Estimates, from a fitted model

The ML-estimated volume per atom characteristic of Ho2UFeS7 is 20.9 Å³/atom.